Surrogate-model predictions

At the surrogate r2SCAN+rVV10 level, NbGe2 (10-10) deposited on monoclinic BiVO4 (010) (remark: this method failed a lab check: work of separation) shows a work of separation (WoS) of 1.5 J/m^2.